cubic MgCr4S8 (F-43m)
functional: ML-DFT (r2SCAN)
cohesive energy (E_coh): 3.99 eV per atom

orthorhombic Sc5MgPd6 (Immm)
functional: ML-DFT (r2SCAN)
cohesive energy (E_coh): 4.73 eV per atom

trigonal LiBe11NbO13 (P3m1)
functional: ML-DFT (r2SCAN)
cohesive energy (E_coh): 6.18 eV per atom

Mn3Zn4CoTe5As (P4/mmm)
functional: ML-DFT (r2SCAN)
cohesive energy (E_coh): 2.81 eV per atom

monoclinic Mg3B2S6 (C2/c)
functional: ML-DFT (r2SCAN)
cohesive energy (E_coh): 4.26 eV per atom

trigonal V3Si2Fe (P-3m1)
functional: ML-DFT (r2SCAN)
cohesive energy (E_coh): 5.11 eV per atom

Sc2BiTe (R3m)
functional: ML-r2SCAN+rVV10
cohesive energy (E_coh): 4.43 eV per atom

rhombohedral RbLi2ScCl6 (R-3)
functional: ML-r2SCAN+rVV10
cohesive energy (E_coh): 3.92 eV per atom

Au2BiS (R-3m)
functional: ML-r2SCAN+rVV10
cohesive energy (E_coh): 3.23 eV per atom

triclinic Y3FGa2 (P-1)
functional: ML-DFT (r2SCAN)
cohesive energy (E_coh): 4.63 eV per atom

trigonal Sr2Pd3PtGa2 (P3m1)
functional: ML-DFT (r2SCAN)
cohesive energy (E_coh): 4.15 eV per atom

rhombohedral Gd3In2Ni7 (R-3m)
functional: ML-DFT (r2SCAN)
cohesive energy (E_coh): 4.45 eV per atom

triclinic GaCrWS5 (P-1)
functional: ML-r2SCAN+rVV10
cohesive energy (E_coh): 4.59 eV per atom

tetragonal Ta5C4 (I4/mmm)
functional: ML-DFT (r2SCAN)
cohesive energy (E_coh): 7.95 eV per atom

cubic Ag5Pa4Cu12 (F-43m)
functional: ML-DFT (r2SCAN)
cohesive energy (E_coh): 4.11 eV per atom

tetragonal N6VPd (P4/mmm)
functional: ML-DFT (r2SCAN)
cohesive energy (E_coh): 4.62 eV per atom